ML-r2SCANh gives TiSnGe2Se6 (space group R3) (remark: without LO-TO splitting) a highest zone-center phonon frequency of 304 cm-1. ML-r2SCAN meta-GGA gives Ba₄Ag₂GeSe (space group No. 123) a formation energy of -0.8 eV/atom. ML-r2SCAN meta-GGA predicts that Hf₃Be₃C₅ (space group No. 44) has a plasma frequency of 3.5 eV. ML-r2SCAN meta-GGA gives CaAlSiN₃ (space group No. 4) (at T = 300 K) an isotopically pure lattice thermal conductivity of 22 W/(m K). ML-r2SCAN meta-GGA gives antifluorite Ca₂Ge a mean electron effective mass of 0.5 m_e. ML-HSE06 hybrid DFT gives Ga(Sc) in YScSe₃ (space group No. 12) (remark: further charges may be stable) a transition level above valence band (+1/0) of 0.0 eV. ML-r2SCAN meta-GGA gives FrLi₃Cl₄ (space group No. 63) an electronic permittivity by r2SCAN of 2.6. ML-r2SCAN+U and HSE06 predicts that SrMnAu₃F₁₃ (space group No. 15) has a static dielectric constant of 5.6. ML-HSE06 hybrid DFT predicts that Os₃MoSe₄S₄ (space group No. 2) has a predicted band gap of 0.9 eV. ML-r2SCAN meta-GGA gives Fr₈La₂Np₂ZnPdO₁₆ (space group No. 2) a formation energy of -2.3 eV/atom. ML-r2SCAN meta-GGA gives non-crystalline (Al₂O₃)₀.₃₃₁(TiO₂)₀.₃₁(ZrO₂)₀.₂₈₂(La₂O₃)₀.₀₇₇ (remark: a learned potential made the glass) a static dielectric constant of 17. ML-r2SCAN+rVV10 on a learned potential's paths gives Hg diffusing interstitially in HgTe (space group No. 186) (ion charge: 2, path: the easiest) a migration barrier of 0.4 eV.